Rough figures, taken from calculations and perturbed at random

Calculations on the complex formed by a substitutional N impurity at the O site and a substitutional Y impurity at the Hf site (NO–YHf) in ferroelectric orthorhombic HfO2 with approximate DFT-HSE06 (remark: N_O–Y_Hf(+4) has rearranged away from the named sites; N_O–Y_Hf(+4) may not be converged; the host may rearrange around N_O(+7); N_O(+7) may not be converged; the host may rearrange around Y_Hf(+1)) yield an association energy (positive = bound) for Fermi level at the host's own trapped hole's level of 0.38 eV.